Formula  Symmetry  Case  Method  Activation barrier for hopping [eV]
Sr3P4O13  P-1  P migration by the vacancy mechanism, charge: 2, path: the easiest  ML-r²SCAN on a learned potential's paths  1.65
Y2V3BiO12  P2/c, #13  Y vacancy migration, ion charge: 2, path: the easiest  ML-HSE06 on a learned potential's paths  2.54
AgGaO2  P4/mbm  Ag migration by the vacancy mechanism, charge: 1, path: the easiest  ML-r²SCAN on a learned potential's paths  0.50
Ti4NbGa3  I4/mmm, #139  Ga vacancy migration, path: the easiest  ML-r²SCAN on a learned potential's paths  1.24
N4C3  R-3m, #166  N vacancy migration, ion charge: 3, path: the easiest  ML-HSE06 on a learned potential's paths  0.92
Ca2In3Si  Fmmm, #69  In hopping between interstitial positions, path: the easiest  ML-r²SCAN on a learned potential's paths  0.37
MgCdCr4O8  F-43m  Cd migration by the vacancy mechanism, charge: 2, path: the easiest  ML-r²SCAN on a learned potential's paths  0.77
Ta2Co14Ni4Rh5  P2/m, #10  Co vacancy migration, path: the easiest  ML-r²SCAN on a learned potential's paths  1.27
Ca4RuN4  P31, #144  N vacancy migration, ion charge: -3, path: the easiest  ML-r²SCAN on a learned potential's paths  1.54
HgZn3Se4  P-43m  Hg migration by the interstitial mechanism, charge: 2, path: the easiest  ML-r²SCAN on a learned potential's paths  0.52
Mg2Mn2VO5  Immm, #71  vanadium hopping between interstitial positions, ion charge: 1, path: the easiest  ML-r²SCAN on a learned potential's paths  1.12
AuAlSnTe4  I-4, #82  Sn vacancy migration, ion charge: 1, path: the easiest  ML-r²SCAN+rVV10 on a learned potential's paths  1.14
Ti2NiGa3  Pmm2, #25  Ga vacancy migration, path: the easiest  ML-r²SCAN on a learned potential's paths  0.57
C8H8Cu2N8  P21/c, #14  N vacancy migration, ion charge: -3, path: the easiest  ML-r²SCAN on a learned potential's paths  0.97
ordered GaAs0.25P0.75  P-43m, #215  Ga hopping between interstitial positions, ion charge: 3, path: the easiest  ML-r²SCAN on a learned potential's paths  0.85
CsC2N3 (cesium dicyanamide)  P63/m, #176  N vacancy migration, ion charge: -3, path: the easiest  ML-HSE06 on a learned potential's paths  0.69
KInSe2  I-42d, #122  K hopping between interstitial positions, ion charge: 1, path: the easiest  ML-r²SCAN+rVV10 on a learned potential's paths  0.16
ordered W0.5Mo0.5Se2  P-6m2, #187  Se hopping between interstitial positions, path: the easiest  ML-HSE06 on a learned potential's paths  0.37
Rb2TaNbO6  R3, #146  Rb hopping between interstitial positions, ion charge: 1, path: the easiest  ML-HSE06 on a learned potential's paths  0.31
Pb2Mn3O8  C2/m, #12  Pb hopping between interstitial positions, ion charge: 2, path: the easiest  ML-r²SCAN+rVV10 on a learned potential's paths  0.43
ZrO  P-62m  O migration by the interstitial mechanism, path: the easiest  ML-r²SCAN on a learned potential's paths  2.83
InAlP2  P-1  In migration by the vacancy mechanism, charge: 1, path: the easiest  ML-HSE06 on a learned potential's paths  1.43
Pb2PdCl6  P21/c  Pd migration by the interstitial mechanism, charge: 1, path: the easiest  ML-r²SCAN+rVV10 on a learned potential's paths  0.74
Ba2SrTi3O9  Cmm2, #35  O vacancy migration, ion charge: -2, path: the easiest  ML-HSE06 on a learned potential's paths  0.54